ML MoSSe (S side down) on a Pb(110) electrode was studied in ML-r²SCAN+rVV10 with HSE06 band edges (remark: this method failed a lab check), where its Schottky barrier Φn equals 0.2 eV. ML WSSe (S side down) on a PdBi2 electrode was studied in ML-r²SCAN+rVV10 with HSE06 band edges (remark: this method failed a lab check), where its Schottky barrier Φn equals 0.3 eV.